In2S3(001)/trigonal SiO2(10-10) heterojunction / ML-r2SCAN+rVV10 with HSE06 band edges / VBM of In2S3 relative to SiO2 2.24 eV
F-43m BeS(110) on P4/nmm LaCuOSe(100) / ML-r2SCAN+rVV10 with HSE06 band edges / VBM of BeS relative to LaCuOSe -1.70 eV
LaOBr(001)/CaSe(100) heterojunction / ML-r2SCAN+rVV10 with HSE06 band edges / VBM of LaOBr relative to CaSe -2.62 eV
SrF2(111)/OsAs2(010) heterojunction / ML-r2SCAN+rVV10 with HSE06 band edges / VBM of SrF2 relative to OsAs2 -4.40 eV
InGaP2(001) [zincblende (100)]/KDyS2(10-14) heterojunction / ML-r2SCAN+rVV10 with HSE06 band edges (remark: 4f levels left out) / VBM of InGaP2 relative to KDyS2 1.47 eV
Sb2S3(100)/Ba3W2O9(01-12) heterojunction / ML-r2SCAN+rVV10 with HSE06 band edges / VBM of Sb2S3 relative to Ba3W2O9 1.87 eV
CaWO4(001)/zinc-blende BN(110) heterojunction / ML-r2SCAN+rVV10 with HSE06 band edges / VBM of CaWO4 relative to BN -1.96 eV
Ba4Sb2O(001)/SiSe2(010) heterojunction / ML-r2SCAN+rVV10 with HSE06 band edges / VBM of Ba4Sb2O relative to SiSe2 2.44 eV
CoCr2O4(100)/BaSnO3(110) heterojunction / ML-r2SCAN+rVV10 with HSE06 band edges / VBM of CoCr2O4 relative to BaSnO3 1.47 eV
PrOI(001)/MnPS3(001) heterojunction / ML-r2SCAN+rVV10 with HSE06 band edges (remark: 4f levels left out) / VBM of PrOI relative to MnPS3 -0.07 eV
CaZnF4(112)/Bi2Se3(0001) heterojunction / ML-r2SCAN+rVV10 with HSE06 band edges / VBM of CaZnF4 relative to Bi2Se3 -4.23 eV
AlAs(110)/Bi2Te2Se(0001) heterojunction / ML-r2SCAN+rVV10 with HSE06 band edges / VBM of AlAs relative to Bi2Te2Se -0.06 eV
Te2O5(001)/tetragonal BaTiO3(100) heterojunction, lattice match 2 / ML-r2SCAN+rVV10 with HSE06 band edges / VBM of Te2O5 relative to BaTiO3 -0.74 eV
Cmc21 Bi2GeO5(110) on Pa-3 PtP2(100) / ML-r2SCAN+rVV10 with HSE06 band edges / VBM of Bi2GeO5 relative to PtP2 -2.08 eV
AgBr(100)/MgBr2(0001) heterojunction / ML-r2SCAN+rVV10 with HSE06 band edges / VBM of AgBr relative to MgBr2 2.32 eV
P212121 KAs(001) on R-3m RbLuSe2(0001) / ML-r2SCAN+rVV10 with HSE06 band edges / VBM of KAs relative to RbLuSe2 1.31 eV